Neural-network predictions for possibly hypothetical materials (not calculations)

Crystal; Method; n-type SBH [eV]
RuAl(110) on sinoite-type Si2N2O(010); ML-r2SCAN+rVV10 with HSE06 band edges; 4.14
Co(0001) on cubic perovskite-type KTaO3(110); ML-r2SCAN+rVV10 with HSE06 band edges; -0.26
Ag(111) on LiF(001) (rock salt structure); ML-r2SCAN+rVV10 with HSE06 band edges; 6.25
Pd(111) on BeO(10−10) (wurtzite structure); ML-r2SCAN+rVV10 with HSE06 band edges; 5.91